ML estimates (not calculations).

an ML model of a dielectric-dependent hybrid + SOC run on K₀.₅Ag₀.₅NbO₃/PbZrO₃ heterojunction grown on PbSn₀.₅Ti₀.₅O₃(001) (remark: this method failed a lab check) finished: conduction band lineup (second layer measured from the first layer) = 1.3 eV